A fitted model's guesses

| compound | space group | case | theory | remark | result |
|---|---|---|---|---|---|
| Ni2Cu4Y3Ge6 | I4/mmm, tetragonal | - | ML-r2SCAN | - | bulk modulus B0 116 GPa |
| Al (100)–monolayer MoTe2 interface | - | - | ML-r²SCAN+rVV10 with HSE06 band edges | this method failed a lab check | n-SBH 0.63 eV |
| AlN (0001)–Sb interface | - | - | ML-r2SCAN | - | γ_int 1.91 J/m^2 |
| Sr19.4Y13.9Si8.8O57.9 glass | - | - | ML-HSE06 | a learned potential made the glass | predicted electronic gap counting tail states 4.75 eV |
| trigonal Ti6O (0001) contact on TiSi2-type RuAl2 (001) | - | - | ML-r²SCAN+rVV10 with HSE06 band edges | this method failed a lab check | n-SBH 0.76 eV |
| CdSe–MgSe0.25Te0.75 heterointerface, (001) orientation, at the in-plane lattice constant of GaAs | - | - | ML-HSE06 + SOC | this method failed a lab check | valence band offset of the first layer with respect to the second layer -0.33 eV |
| HgFe2(TaO4)2(OLi)2 | P21/c | - | ML-r²SCAN+U | - | predicted VBM–CBM gap 2.49 eV |
| CrYTeO6(0001) surface | P-31c, trigonal | - | ML-r2SCAN | - | surface formation energy 1.51 J/m^2 |
| ZnBaCl4 | I41/a, tetragonal | - | ML-HSE06 | - | predicted VBM–CBM gap 6.17 eV |
| Li2In3TiO8 | P4mm | - | ML-r²SCAN+U | - | bulk modulus B0 119 GPa |
| ZnHgTe2 | Pnma, orthorhombic | - | ML-HSE06 | - | predicted VBM–CBM gap 1.18 eV |
| Pd2Al2O7 | Fd-3m, cubic | evaluated at temperature T = 300 K | ML-r²SCAN+U | - | phonon thermal conductivity of the isotopically pure crystal 12.2 W/(m·K) |
| WSi2 (110)–monolayer MoSSe (Se side down) interface | - | - | ML-r²SCAN+rVV10 | - | unrelaxed work of adhesion 0.83 J/m^2 |
| CdGeTeO6 | P312, trigonal | - | ML-r2SCAN | - | shear modulus μ 61 GPa |
| Ga2Sc4Ge6Sb3(10-10) surface | P31c, trigonal | - | ML-r²SCAN+rVV10 | - | surface formation energy 1.04 J/m^2 |
| Nb8SeS3 | P2/c | - | ML-r2SCAN | - | plasma frequency ωp 2.42 eV |
| Ta7Zr7Y4 | P6/mmm, hexagonal | - | ML-r2SCAN | - | plasma frequency ωp 2.38 eV |
| SnLa2O5 | Pnma, orthorhombic | - | ML-DD-r²SCANH with spin-orbit coupling | - | predicted VBM–CBM gap 5.45 eV |
| crystalline NbTi on a HfO2 substrate, interfacial oxygen 7 nm⁻² | - | - | ML-r2SCAN | a learned potential made the glass | unrelaxed W_sep 3.11 J/m^2 |
| β-Al1.5In0.5O3/β-Al1.25In0.5Ga0.25O3 on β-AlIn0.5Ga0.5O3(010) | - | - | an ML model of a dielectric-dependent hybrid + SOC | this method failed a lab check | conduction band offset of the second layer with respect to the first layer -0.40 eV |
| amorphous Hf58Si42 oxynitride with 23% N | - | - | ML-r²SCAN+rVV10 | a learned potential made the glass | mass density (ρ) 6.79 g/cm3 |
| chalcopyrite AlCuTe2 | - | Si(Al) | ML-HSE06 | further charges may be stable | (+/0) donor level above the valence band 1.21 eV |
| Sn4TiHf3O12 | Pm, monoclinic | - | ML-r²SCANh | without LO-TO splitting | highest Γ-point phonon frequency 779 cm⁻¹ |
| Ti3Zn4Ge3O16(10-1) surface | P1, triclinic | - | ML-PBEsol | - | surface formation energy 1.07 J/m^2 |
| PbSnO3–CaSnO3 heterointerface, (001) orientation, at the in-plane lattice constant of KNbO3 | - | - | an ML model of a dielectric-dependent hybrid + SOC | this method failed a lab check | valence band offset of the first layer with respect to the second layer 1.24 eV |
| Rh2Hf2La | I4/mmm, tetragonal | - | ML-r2SCAN | - | plasma frequency ωp 3.69 eV |
| crystalline Ta3NbC4 on a HfO2 substrate, interfacial oxygen 2 nm⁻² | - | - | ML-r2SCAN | a learned potential made the glass; this method failed a lab check | effective metal work function 4.65 eV |
| La3Sb on a HfO2 substrate | - | - | ML-r2SCAN | a learned potential made the glass; this method failed a lab check | effective metal work function 3.26 eV |
| KTaO7Se2 | Cmc21, orthorhombic | - | ML-r²SCAN+rVV10 | - | predicted VBM–CBM gap 3.41 eV |
| Al5P3Se3 | Pmm2, orthorhombic | Se(i) | ML-r²SCAN with HSE06 band edges | further charges may be stable | (+/0) donor level above the valence band 0.62 eV |
| NbAlYSe5 | P63mc, hexagonal | - | ML-r²SCAN+rVV10 | - | formation energy from the elements -1.25 eV per atom |
| AlRb3O3 | C2/m, monoclinic | - | ML-HSE06 | - | electronic dielectric constant 2.65 |